Values estimated by a neural network

Q: What does ML-r2SCAN+rVV10 give for amorphous Ge46Te20Se34 (remark: a learned potential made the glass)?
A: The formation energy is -0.06 eV/atom.

Task: estimate the ML-r2SCAN+rVV10 result for a-SiC₀.₁₃₆ (2.313 g/cc) (remark: a learned potential made the glass).
Answer: formation energy 0.29 eV/atom

Task: estimate the ML-r2SCAN+rVV10 result for amorphous Hf19In11Te70 (remark: a learned potential made the glass).
Answer: formation energy -0.44 eV/atom

Q: What does ML-r²SCAN give for iron-zirconium-niobium-boron metallic glass (52 at.% Fe, 11 at.% Zr, 10 at.% Nb and 27 at.% B) (remark: a learned potential made the glass)?
A: The formation energy is -0.08 eV/atom.

Task: estimate the ML-r2SCAN+rVV10 result for amorphous germanium-tellurium-selenium (18 at.% Ge, 33 at.% Te and 49 at.% Se) (remark: a learned potential made the glass).
Answer: formation energy -0.05 eV/atom

Q: What does ML-r²SCAN give for tungsten-magnesium-silicon metallic glass (64 at.% W, 15 at.% Mg and 21 at.% Si) (remark: a learned potential made the glass)?
A: The formation energy is 0.25 eV/atom.

Task: estimate the ML-r2SCAN+rVV10 result for a-Hf₃₄.₅Ta₃.₄O₃₁N₃₁ (remark: a learned potential made the glass).
Answer: formation energy -2.64 eV/atom

Task: estimate the ML-r2SCAN+rVV10 result for amorphous S61Zn39 oxide (remark: a learned potential made the glass).
Answer: formation energy -1.83 eV/atom

Q: What does ML-r2SCAN+rVV10 give for amorphous Ge15Sb14As7Se64 (remark: a learned potential made the glass)?
A: The formation energy is -0.16 eV/atom.

Task: estimate the ML-r2SCAN+rVV10 result for a-Hf₂₄.₂Zr₅.₅Y₄.₄O₆₅.₉ (remark: a learned potential made the glass).
Answer: formation energy -3.75 eV/atom

Task: estimate the ML-r2SCAN+rVV10 result for amorphous gallium-tellurium-selenium (15 at.% Ga, 18 at.% Te and 67 at.% Se) (remark: a learned potential made the glass).
Answer: formation energy -0.15 eV/atom

Q: What does ML-r2SCAN+rVV10 give for a-Sn₂₀.₁Al₈.₆Y₇.₂O₆₄ (remark: a learned potential made the glass)?
A: The formation energy is -2.46 eV/atom.

Task: estimate the ML-r2SCAN+rVV10 result for amorphous B84H16 at 1.620 g/cm³ (remark: a learned potential made the glass).
Answer: formation energy 0.21 eV/atom

Q: What does ML-r2SCAN+rVV10 give for a-SiCN:H (38 at.% Si, 9 at.% C, 37 at.% N and 16 at.% H, 2.350 g/cc) (remark: a learned potential made the glass)?
A: The formation energy is -0.64 eV/atom.

Q: What does ML-r2SCAN+rVV10 give for tin-aluminum-arsenic metallic glass (49 at.% Sn, 13 at.% Al and 38 at.% As) (remark: a learned potential made the glass)?
A: The formation energy is -0.09 eV/atom.

Q: What does ML-r2SCAN+rVV10 give for amorphous germanium-tellurium-sulfur (46 at.% Ge, 29 at.% Te and 25 at.% S) (remark: a learned potential made the glass)?
A: The formation energy is -0.05 eV/atom.